Estimated by a model fitted to DFT

Pt(111) (Fm-3m)/KLaS2(10-11) (R-3m) by surrogate r2SCAN+rVV10 (remark: this method failed a lab check: work of separation) → work of separation 1.3 J/m²
MoGe2(101) (Pnma)/NiGe(011) (Pnma) by surrogate r2SCAN+rVV10 → work of separation 2.9 J/m²
ZrSi2(010) (Cmcm)/SnS2(0001) (P-3m1) by surrogate r2SCAN+rVV10 (remark: this method failed a lab check: work of separation) → work of separation 2.1 J/m²
ZrTe(10-11) (P-6m2)/PtGe(001) (Pnma) by surrogate r2SCAN+rVV10 → work of separation 2.3 J/m²
Pm(0001) (P63/mmc)/LaP(100) (Fm-3m) by surrogate r2SCAN+rVV10 (remark: this method failed a lab check: work of separation) → work of separation 1.8 J/m²
W(110) (Im-3m)/Ca2GeO4(100) (Pnma) by surrogate r2SCAN+rVV10 (remark: this method failed a lab check: work of separation) → work of separation 1 J/m²
SrMg2As2(0001) (P-3m1)/La3TaO7(110) (Cmcm) by surrogate r2SCAN+rVV10 → work of separation 0.9 J/m²
I4/mmm Sr3Ti2O7(001) on P-3m1 La2O2S(01-11) by surrogate r2SCAN+rVV10 → work of separation 1 J/m²
Pnma HfSi(001) on R-3m Bi(0001) by surrogate r2SCAN+rVV10 → work of separation 1 J/m²
Cu2SnTe3(010) (Imm2)/NbIr(101) (P4/mmm) by surrogate r2SCAN+rVV10 → work of separation 1.9 J/m²
AlSb(100) (F-43m)/PtAs2(100) (Pa-3) by surrogate r2SCAN+rVV10 → work of separation 1.5 J/m²
TiAl(101) coating on CuAl2-structured Ni2B(101) by surrogate r2SCAN+rVV10 (remark: this method has passed no lab check, and failed one on pairs that react) → work of separation 4.5 J/m²
P6/mmm YGa2(11-20) on P-3m1 MgO2H2(0001) by surrogate r2SCAN+rVV10 (remark: this method failed a lab check: work of separation) → work of separation 0.6 J/m²
Sb(0001) coating on TaN(10−10) (tungsten carbide type) by surrogate r2SCAN+rVV10 (remark: this method has passed no lab check, and failed one on pairs that react) → work of separation 0.5 J/m²
CoAl(110) coating on ζ-Fe2N-structured V2C(111) by surrogate r2SCAN+rVV10 (remark: this method has passed no lab check, and failed one on pairs that react) → work of separation 3.4 J/m²
P6/mmm LaCu2(10-11) on Pm-3m AuZn(100) by surrogate r2SCAN+rVV10 → work of separation 2.5 J/m²
CuAu(110) (P4/mmm)/CsF(100) (Fm-3m) by surrogate r2SCAN+rVV10 (remark: this method failed a lab check: work of separation) → work of separation 0.3 J/m²
I-42d CuGaS2(110) on R-3 MnTiO3(10-14) by surrogate r2SCAN+rVV10 → work of separation 0.9 J/m²
TiSi(001) (Pnma)/TiO2(101) (I41/amd) by surrogate r2SCAN+rVV10 (remark: this method failed a lab check: work of separation) → work of separation 1.1 J/m²
W(110) on HfO2(101) (tetragonal zirconia structure) by surrogate r2SCAN+rVV10 (remark: this method failed a lab check: a work of adhesion's change between two substrates) → work of separation 1.8 J/m²
Au(100) (Fm-3m)/LaAsTe(001) (Pnma) by surrogate r2SCAN+rVV10 (remark: this method failed a lab check: work of separation) → work of separation 1.5 J/m²
Au(111) (Fm-3m)/ThN(100) (Fm-3m) by surrogate r2SCAN+rVV10 → work of separation 2.6 J/m²
I41/amd Sn(110) on R-3m Ca2PI(0001) by surrogate r2SCAN+rVV10 (remark: this method failed a lab check: work of separation) → work of separation 0.4 J/m²
TaRu(101) (P4/mmm)/TaSb2(001) (C2/m) by surrogate r2SCAN+rVV10 → work of separation 3.8 J/m²